The material of interest, HfO$_{5}$Se, has an ML-estimated bulk modulus of 73 GPa.